These calculated values have been blurred a little, so none is exact.

The approximate DFT (r2SCAN) interfacial segregation energy relative to bulk Al0.5Ga0.5As for tin substituted for aluminum or gallium at the interface between Al0.5Ga0.5As and the GaAs(001) substrate (0.78×10¹⁴ per cm²) is about 0.09 eV.
We report the approximate DFT (r2SCAN) E(impurity at interface) − E(impurity in bulk Ge) for Sn in place of Ge or Si at the interface of Si0.5Ge0.5 on Ge(001) (0.78×10¹⁴ per cm²) (remark: the alloy is an ordered stand-in) as about 0.01 eV.
The predicted E(impurity at interface) − E(impurity in bulk Ge) for B in place of Ge or Si at the interface of Ge on Si(111) (1.95×10¹⁴ per cm²), using approximate DFT (r2SCAN), is about 0.2 eV.
Property: E(impurity at interface) − E(impurity in bulk Si); system: a substitutional Mg impurity (Ge or Si site) at the Si0.5Ge0.5-on-Si(001) interface (1.69×10¹⁴ per cm²) (remark: the alloy is an ordered stand-in); approximate hybrid DFT (HSE06) value: about -0.48 eV.
The predicted E(impurity at interface) − E(impurity in bulk Si) for Na (interstitial) at the boundary between the Si0.5Ge0.5 layer and the underlying Si(111) (0.65×10¹⁴ per cm²) (remark: the alloy is an ordered stand-in), using approximate DFT (r2SCAN), is about -0.2 eV.
The E(impurity at interface) − E(impurity in bulk Si) for Pb substituting for Si at the interface between GaP and the Si(001) substrate (1.69×10¹⁴ per cm²), according to approximate DFT (r2SCAN), is about -0.05 eV.
With the approximate hybrid DFT (HSE06) functional, the interfacial segregation energy relative to bulk In0.5Ga0.5P for substitutional Fe on the Al, Ga or In site at the In0.5Al0.5P/In0.5Ga0.5P(001) heterointerface (1.55×10¹⁴ per cm²) works out to about 0.0 eV.
Approximate DFT (r2SCAN) E(impurity at interface) − E(impurity in bulk Si) for a substitutional Bi impurity (Ge or Si site) at the Si0.75Ge0.25-on-Si(110) interface (0.6×10¹⁴ per cm²) (remark: the alloy is an ordered stand-in): -0.01 eV.
This section concerns H as an interstitial at the interface of Al0.25Ga0.75As on GaAs(001) (0.78×10¹⁴ per cm²), whose interfacial segregation energy relative to bulk GaAs in approximate DFT (r2SCAN) is 0.0 eV.
Within the approximate DFT (r2SCAN) approximation, the E(impurity at interface) − E(impurity in bulk Ge) for F (interstitial) at the boundary between the GaAs layer and the underlying Ge(001) (1.55×10¹⁴ per cm²) takes the value -0.54 eV.
